* CuFeSc4Se4S4 (F-43m), at 300 K: ML-r²SCAN isochoric heat capacity 1.8 MJ/(m³ K)
* ZrPa(PO4)3 (No. 161), at 300 K: ML-r²SCAN isochoric heat capacity 1.7 MJ/(m³ K)
* K3GdTm2O6 (No. 166), at 300 K: ML-r2SCAN+rVV10 isochoric heat capacity 2.3 MJ/(m³ K)
* ScGa3S6 (No. 163), at 300 K: ML-r²SCAN isochoric heat capacity 1.6 MJ/(m³ K)
* Sr2PrNbO6 (No. 14), at 300 K: ML-r²SCAN isochoric heat capacity 2.3 MJ/(m³ K)
* C8H10N4OS2 (P21), at 300 K: ML-r²SCAN isochoric heat capacity 1.7 MJ/(m³ K)
* RuP3 (P-1), at 300 K: ML-r²SCAN isochoric heat capacity 2.2 MJ/(m³ K)
* Ca4Zr3O10 (No. 139), at 300 K: ML-r²SCAN isochoric heat capacity 2.4 MJ/(m³ K)